Values estimated by a neural network for materials that may not exist.

Crystal, Symmetry, Method, Valence-band spin-splitting constant [eV Å]
C12H8LiBrN4, P-1, ML-r2SCAN with spin–orbit coupling, 0.0000
WScN3, P2_1/m, ML-r2SCAN with spin–orbit coupling, 0.0000
ordered Rb0.5Li0.5GaBr4, Pcca, ML-r2SCAN with spin–orbit coupling, 0.0000
Ag2BaSiSe2S2, Fmm2, ML-r2SCAN with spin–orbit coupling, 0.0713
ScLiGeSe3, Immm, ML-r2SCAN with spin–orbit coupling, 0.0000
TlCaScCl6, P-31c, ML-r2SCAN with spin–orbit coupling, 0.0000
Ba7RaSc4Pa4Sb16, P-1, ML-r2SCAN with spin–orbit coupling, 0.0000
Ag2MgSiTe2S2, Fmm2, ML-r2SCAN with spin–orbit coupling, 0.2766
Ba2SrCaSe4, P2/m, ML-r2SCAN with spin–orbit coupling, 0.0000
CdBe3Ho2Te4S3, I-42m, ML-r2SCAN with spin–orbit coupling, 0.1552
C2H4N4O3Se, P2_1/c, ML-r2SCAN with spin–orbit coupling, 0.0000
Ca16H20N2OS, P-1, ML-r2SCAN with spin–orbit coupling, 0.0000